Estimates for ideal, clean interfaces

Calculations on Pm-3m MgAu(100) on Fd-3m Si(110) with ML-predicted r2SCAN+rVV10 (remark: this method failed a lab check: work of separation) yield a work of separation of 2.2 J/m². Calculations on Y2Ge2O7(001) deposited on SrO2(001) with ML-predicted r2SCAN+rVV10 yield a work of separation of 0.8 J/m². With ML-predicted r2SCAN+rVV10, we obtain for I4/mcm Zr2Ni(101) on Pm-3m MgAg(100) a work of separation of 2.7 J/m². Calculations on Cu3TaTe4(110) deposited on As2Se3(010) with ML-predicted r2SCAN+rVV10 yield a work of separation of 0.4 J/m². With ML-predicted r2SCAN+rVV10, we obtain for MoSi2(101) deposited on Pt5Se4(001) a work of separation of 1.8 J/m². With ML-predicted r2SCAN+rVV10, we obtain for Pm-3m YZn(100) on Pm-3n Nb3Ge(100) a work of separation of 3.5 J/m². With ML-predicted r2SCAN+rVV10, we obtain for TiN(001) on Li3PO4(010) (lithiophosphate structure) (remark: this method failed a lab check: a work of adhesion's change between two substrates) a work of separation of 0.7 J/m². With ML-predicted r2SCAN+rVV10, we obtain for I-42m Cu2ZnSiTe4(110) on P-3m1 MgBe2N2(10-11) a work of separation of 0.6 J/m². Calculations on P63/mmc TiSe(10-10) on R-3m ScAlCO(01-12) with ML-predicted r2SCAN+rVV10 (remark: this method failed a lab check: work of separation) yield a work of separation of 0.5 J/m². With ML-predicted r2SCAN+rVV10, we obtain for TbZn(110) deposited on AuZn(111) a work of separation of 2.7 J/m². Calculations on V3B4(110) deposited on LaGa2(10-12) with ML-predicted r2SCAN+rVV10 yield a work of separation of 2.5 J/m². Calculations on P4/mbm V3B2(110) on Pm-3m HfRu(111) with ML-predicted r2SCAN+rVV10 yield a work of separation of 4.8 J/m².